crystal; symmetry; system; functional; remark; result
Ti₃AlC₂/AlGaN₂(10-10) interface; -; -; ML-r2SCAN; -; interface energy -1.6 J/m²
AlSi₁₈P₂W₁₂; C2/m; pair of W_P and P_W antisite defects, charge: 0; ML-r2SCAN; -; energy to exchange two nearby atoms 3.2 eV
TlAc3S5; P21/m; (10-1) surface; ML-RPBE; -; adsorption energy of H by RPBE 1.0 eV
Li₂O(111) [Fm-3m]/Nb₂O₅(100) [C2/c] heterojunction; -; -; ML-r2SCAN+rVV10 with HSE06 band edges; -; valence offset (film less substrate) 1.1 eV
K₂Ra₃Nb₆Ag₄O₂₁; P-1; -; ML-r2SCAN; -; formation energy -2.5 eV per atom
Mo₅Te₄; I4/m; -; ML-r2SCAN; -; shear modulus 40 GPa
amorphous Si-Ba-O-N (cation ratio Si:Ba = 71:29, N/(N+O) = 0.39); -; -; ML-r2SCAN; a learned potential made the glass; static dielectric constant 10
amorphous MgGaOx (Mg:Ga = 73:27); -; -; ML-r2SCAN+rVV10; a learned potential made the glass; formation energy -2.6 eV/atom
amorphous TiZnWOx (Ti:Zn:W = 57:33:10); -; -; ML-r2SCAN+rVV10; a learned potential made the glass; Young's modulus 100 GPa
La₃Ge₂Sb₄P₂O₂; I4/mmm; -; ML-r2SCAN; -; plasma frequency 4.5 eV
Ba₃Si₄As₆; P-1; evaluated at temperature T = 300 K; ML-r2SCAN; -; isotopically pure lattice thermal conductivity 1.0 W/(m K)
AlCuTc₂I₂Br₈; C2; evaluated at temperature T = 300 K; ML-r2SCAN+rVV10; -; isotopically pure lattice thermal conductivity 0.5 W/(m K)
Cr₃Si(100) [Pm-3n] on a Sr₃As₄(010) [Fdd2] substrate; -; -; ML-r2SCAN+rVV10 with HSE06 band edges; this method failed a lab check; electron barrier 0.5 eV
CuRu₃Pt₄Rh₁₀; P-1; -; ML-r2SCAN; -; shear modulus 133 GPa
PtCoO₂(01-12) [R-3m] on an AcBr₃(10-11) [P6₃/m] substrate; -; -; ML-r2SCAN+rVV10 with HSE06 band edges; this method failed a lab check; electron barrier 2.5 eV
Sb(0001)/Y₂SiO₅(001) (X2 oxyorthosilicate type); -; -; ML-r2SCAN+rVV10; this method failed a lab check; work of separation 0.4 J/m²